A fitted model's guesses for materials that may not exist (not simulated directly)

At the ML-HSE06, on the structure from r2SCAN+U, of the electrons alone, at long wavelengths level, Mg2VS3 (Immm) shows an index of refraction (n) of 2.3.